Compound & Theory & Energy per unit area to separate the interface into unrelaxed slabs [J/m^2] \\
\hline
ML tin monosulfide in contact with zirconium silicon selenide & ML-r2SCAN+rVV10 & 0.34 \\